Estimates, from a fitted model

For each compound: ML-estimated band gap [electron volts]; ML-estimated formation enthalpy [eV/atom]
Li6SeI4, 4.54 -1.4
SrCu1.05Ag0.7P2, 1.20 -0.63
Ca2ScMnNbO7, 2.49 -3.2
Pb0.43Sn0.57Se, 0.21 -0.46
B0.5P1.5Pt, 0.76 -0.48
MgGeSb2, 0.88 -0.16
ZrZnN2, 2.52 -1.2
Cr0.94Mn0.06Bi2I2O11, 2.27 -1.0
LaSm3S3O3, 2.88 -3.2
KZn2FeBr2O3, 3.05 -1.6
La2Se4O11, 4.86 -1.9
K2PbP2O6, 4.37 -2.3
AlSeI7, 1.66 -0.35
Ga0.85P0.45S0.15Zn0.55, 1.52 -0.41
CaC2(SeN)2, 4.01 -0.32
hexagonal Al0.05Ga0.95N (P63mc), 3.46 -0.77
Ag1.99Te0.5S0.5, 0.42 -0.12
Sn3WS6, 1.34 -0.53
Ca3Fe2Ge3S12, 1.81 -1.1
Se0.95Te0.05O3, 3.71 -0.59
AgB15, 1.47 -0.07
Hg2C2S3Br4, 2.81 -0.13
tetragonal Na2ZnGe2Te0.15Se5.85 (I4/mcm), 2.27 -0.70
Cu1.44Ag0.36S, 1.73 -0.22
CaBe0.1Cd1.9P2, 1.56 -0.68
EuV1.7As0.3BiO8, 2.79 -2.5
NaNi0.14Sn1.86O4, 3.33 -1.9
Hg2H18C3Cl7N9, 3.86 -0.32
BaMn2S2O, 2.20 -1.8
KMg0.94Sr0.06As, 1.28 -0.8
K3LiSn3Se8, 2.12 -0.9
Li2Ti0.01Ge0.99O3, 5.86 -2.3